Estimates for ideal, clean interfaces

Within ML-r²SCAN+rVV10, P42/mnm MoO2(101) on Pnma Ca2SiO4(010) (remark: this method failed a lab check: work of separation) is found to have a W_sep of 1.71 J/m2.

Within ML-r²SCAN+rVV10, cubic LiZn(111)/tetragonal TiGa₃(112) is found to have a W_sep of 1.63 J/m2.